Rough figures, taken from calculations and perturbed at random.

For the binding energy (positive if they attract) (between neutral defects) for P on Si's site next to P on Si's site in zinc-blende SiGe (F-43m, an ordered alloy) (remark: P_Si–P_Si can rearrange into a lower defect; P_Si(+1) can rearrange into a lower defect), the approximate HSE value is 0.4 eV.
As for the Ru (213̄0) grain boundary with S at interstitial site 1, the segregation energy per defect with approximate r²SCAN comes out at about -2.5 eV.
The approximate r2SCAN+rVV10 with HSE06 band edges value of the electron barrier for the tetragonal tin(110)/monoclinic vanadium pentoxide (001) contact (remark: this method failed a lab check: a barrier's change between two metals on one substrate) is about -0.1 eV.
The shift of the electron barrier for C for Si in plane 1 (site 2, with 3 Hf and 3 Si as neighbours) at a contact of amorphous Hf0.50Si0.50 on Si, sample 3, according to approximate HSE06+SOC, is about 0.1 eV.
In the approximate HSE description of a vacancy of Ti next to interstitial H in rutile TiO2 (P42/mnm) (remark: sensitive to the host's soft mode; the host may rearrange around v_Ti–H_i(0)), the metastable transition level below conduction band (0/-1) is about 2.47 eV.
For the migration barrier (in all three dimensions) for chlorine diffusing interstitially in zinc-blende SZn (q = +1), the approximate r²SCAN value is 0.89 eV.
Approximate r2SCAN+rVV10 predicts the unrelaxed work of separation for the bismuth(0001)/single-layer phosphorene junction to be about 0.5 J/m².
Note that the approximate HSE binding energy (positive if they attract) (between neutral defects) for F on S's site next to a vacancy of Mo in 2H-MoS2 (P63/mmc) is 2.2 eV.
The approximate r²SCAN prediction for the metastable transition level above valence band (-1/-2) of a hafnium-site vacancy adjacent to hydrogen at an interstitial site in ordered Hf₀.₅Zr₀.₅O₂ (No. 7, ordered alloy structure) is 0.70 eV.
The transition level below conduction band (+1/0) that approximate HSE assigns to a substitutional scandium impurity at the hafnium site adjacent to a substitutional silicon impurity at the hafnium site in monoclinic HfO₂ (No. 14) (remark: the host may rearrange around Sc_Hf–Si_Hf(+1)) is 5.05 eV.
For reference, the approximate r²SCAN upper bound on the migration barrier (in all three dimensions) for N migration by the interstitial mechanism in HfZrO4 (Pc, ordered ferroelectric, charge -3) is 1.7 eV.
We report the approximate HSE binding energy (positive if they attract) (Fermi level at the valence band's top) for a vacancy of Zr next to interstitial H in ZrSiO4 (I41/amd) (remark: the host may rearrange around v_Zr–H_i(+2); a lower state of v_Zr–H_i(+2) may be missing; the host may rearrange around v_Zr(+1); a lower state of v_Zr(+1) may be missing) as 1.5 eV.
Modelling a substitutional carbon impurity at the oxygen site adjacent to an oxygen-site vacancy in α-quartz O₂Si (remark: C_O–v_O(-1) has rearranged away from the named sites; C_O–v_O(-2) has rearranged away from the named sites) with approximate r²SCAN, one finds that the transition level above valence band (-1/-2) is 5.11 eV.
Approximate r²SCAN predicts the metastable transition level above valence band (0/-1) for an oxygen-site vacancy adjacent to hydrogen at an interstitial site in alpha-Al₂O₃ (No. 167) to be 6.11 eV.
If approximate HSE is used for argon diffusing interstitially in rhombohedral FOY (q = 0), the resulting migration barrier (within the (0 0 1) plane) is 0.5 eV.
Based on approximate HSE, the binding energy (positive if they attract) (Fermi level at the conduction band's bottom) for a substitutional lithium impurity at the gallium site adjacent to a substitutional sulfur impurity at the nitrogen site in α-GaN is estimated at 1.89 eV.
Entry for Gd on AlGaSb2(110) (remark: this method failed a lab check: a barrier's change between two contacts on one III–V crystal; this method failed a lab check: a barrier's change between two nitrides or other such compounds on Si or Ge; 4f levels left out): approximate r2SCAN with HSE06 band edges electron barrier = 0.70 eV.
The value we adopt for the approximate PBE0 transition level above valence band (-1/-2) of a substitutional silicon impurity at the zirconium site in monoclinic O₂Zr (No. 14) (remark: some electrons of Si_Zr(-2) may be the host's own) is about 5.30 eV.
